1. amorphous Ag₅₀Sn₁₉Se₃₁: ML-r2SCAN+rVV10 (remark: a learned potential made the glass) formation energy relative to the pure elements -0.1 eV per atom
2. amorphous Hf₄₀Sb₁₁Te₄₉: ML-r2SCAN+rVV10 (remark: a learned potential made the glass) formation energy relative to the pure elements -0.6 eV per atom
3. amorphous Ge₁₅In₁₁S₅₆Se₁₈: ML-r2SCAN+rVV10 (remark: a learned potential made the glass) formation energy relative to the pure elements -0.2 eV per atom
4. amorphous Ta₀.₉₄B₀.₀₆O₀.₆₄₅N₁.₁₉₇: ML-r2SCAN+rVV10 (remark: a learned potential made the glass) formation energy relative to the pure elements -1.9 eV per atom
5. amorphous H₅₇C₁₅Mg₁₈O₁₀ (2.985 g/cm3): ML-r2SCAN+rVV10 (remark: a learned potential made the glass) formation energy relative to the pure elements -0.3 eV per atom
6. amorphous Pd47Si47La6 oxide: ML-r2SCAN+rVV10 (remark: a learned potential made the glass) formation energy relative to the pure elements -2.2 eV per atom
7. amorphous Ni₇₉La₁₀P₁₁: ML-r2SCAN (remark: a learned potential made the glass) formation energy relative to the pure elements -0.3 eV per atom
8. amorphous Ge₂₅In₁₂Se₄₂Te₂₁: ML-r2SCAN+rVV10 (remark: a learned potential made the glass) formation energy relative to the pure elements -0.2 eV per atom